Machine-learning estimates, not calculations

ZnTe (F-43m), vacancy-mediated tin diffusion, zinc-blende, on Zn's site, paired with a vacancy of Zn, charge 0
functional: surrogate HSE06
diffusion barrier: 1.53 eV

zinc-blende GaSb, +2 state of Ti interstitial
functional: ML-predicted HSE06
migration barrier: 1.31 eV

TiO2 (P42/mnm), Ta_Ti–V_Ti pair in charge state -3, rutile
functional: ML-HSE06
hopping barrier for long-range diffusion: 2.49 eV

3C-SiC, vacancy-mediated Re_Si (V_Si partner) in the +2 charge state
functional: estimated r2SCAN
energy barrier for diffusion (excluding formation): 5.42 eV

polar orthorhombic HfO2 (Pca21, no. 29), vanadium hopping between interstitial positions, net charge 0
functional: estimated r2SCAN
migration barrier: 2.24 eV